# Neural-network predictions for real and hypothetical materials

With ML-r2SCAN, we obtain for Cu9Si3B13H10O35 (space group R3) a static relative permittivity of 6.42.
Calculations on MnV2O4 (space group I-4c2) with ML-r²SCAN+U and HSE06 yield a static relative permittivity of 12.6.
With ML-r²SCANh, we obtain for LaPrMoWN6 (space group P-1) a static relative permittivity of 17.9.
Calculations on BaMn(MoO4)2 (space group R-3) with ML-r²SCAN+U and HSE06 yield a static relative permittivity of 10.7.
Calculations on Ba3BiAs (space group Cmcm) with ML-r²SCAN and r²SCAN+rVV10 yield a static relative permittivity of 19.4.
Calculations on MgCu3Ni17GeO23 (space group Pma2) with ML-r²SCAN+U and HSE06 yield a static relative permittivity of 12.0.
Calculations on Li3FeO4 (space group Pmn21) with ML-r²SCAN+U and HSE06 yield a static relative permittivity of 7.4.
Calculations on Pr6In7GaIrO24 (space group R3m) with ML-r2SCAN yield a static relative permittivity of 22.6.
With ML-r2SCAN, we obtain for SbB2O2F5 (space group P-1) a static relative permittivity of 6.48.
Calculations on Al3BCO4 (space group Cmc21) with ML-r²SCAN+U, with HSE06's ε∞ yield a static relative permittivity of 6.27.
With ML-r²SCAN and r²SCAN+rVV10, we obtain for Cs2SeBr6 (space group Fm-3m) a static relative permittivity of 7.4.
Calculations on CaZn2O3 (space group Imm2) with ML-r2SCAN yield a static relative permittivity of 8.9.
Calculations on Fr3CrCo2O6 (space group Imm2) with ML-r²SCAN+U and PBEsol+U yield a static relative permittivity of 12.1.
Calculations on BaFe3(PO4)3 (space group Imma) with ML-r²SCAN+U and HSE06 yield a static relative permittivity of 9.7.
Calculations on LiAl(IO3)4 (space group P-1) with ML-r²SCAN and r²SCAN+rVV10 yield a static relative permittivity of 10.8.
Calculations on Ba3Sr2Ca3Ni2O10 (space group P-1) with ML-r²SCAN+U and HSE06 yield a static relative permittivity of 19.2.
With ML-r²SCANh, we obtain for HfV(BO3)2 (space group R-3) a static relative permittivity of 9.3.
With ML-r2SCAN, we obtain for BaMgTa2V2O12 (space group P21/m) a static relative permittivity of 21.4.
With ML-r2SCAN, we obtain for Ca4AsBr5 (space group Cmmm) a static relative permittivity of 8.2.
Calculations on RbBa2Cl5 (space group Immm) with ML-r²SCAN and r²SCAN+rVV10 yield a static relative permittivity of 7.1.
Calculations on NaReO4 (space group I41/a) with ML-r2SCAN yield a static relative permittivity of 6.8.
With ML-r2SCAN, we obtain for HgGeF6 (space group P42/m) a static relative permittivity of 7.5.
Calculations on RbSmGeTeO6 (space group C2/m) with ML-HSE06 yield a static relative permittivity of 12.1.
With ML-r²SCAN and HSE06, we obtain for K(O2)F (space group C2221) a static relative permittivity of 5.41.